Learned estimates of DFT results for materials that may not exist

| Compound | Space group | System | Functional | Remark | Result |
|---|---|---|---|---|---|
| amorphous Si43Ge32Nb25 oxynitride with 47% N | - | - | ML-r2SCAN+rVV10 | a learned potential made the glass | density 3.98 g/cm³ |
| HfTi3N4 | Cmmm | (110) surface | ML-r2SCAN | - | work function 3.57 eV |